Q: What does ML-r2SCAN with HSE06 band edges give for Sr on La's site in LaAlGa8N10 in P1 (in the growth that favours it most) (remark: further charges may be stable)?
A: The ΔH$_f$ (E$_F$ = E$_{VBM}$ + E$_g$/2) is 0.8 eV.

Q: What does ML-r2SCAN with HSE06 band edges give for a Rh$_\text{Zr}$ center in zircon (O$_4$SiZr) (growth conditions most conducive to defect formation) (remark: further charges may be stable)?
A: The ΔH$_f$ (E$_F$ = E$_{VBM}$ + E$_g$/2) is 1.7 eV.

Task: estimate the ML model of the study of a defect (r2SCAN, against HSE06's band edges) result for a Ga$_\text{Si}$ center in As$_4$BeCdSi$_2$ in I-4, No. 82 (remark: further charges may be stable).
Answer: formation energy of the defect with the Fermi level at mid-gap, under growth conditions that favour it -0.3 eV

Q: What does ML-r2SCAN with HSE06 band edges give for interstitial H in Na2Cu4S3 in C2/m (in the growth that favours it most) (remark: further charges may be stable)?
A: The ΔH$_f$ (E$_F$ = E$_{VBM}$ + E$_g$/2) is 1.5 eV.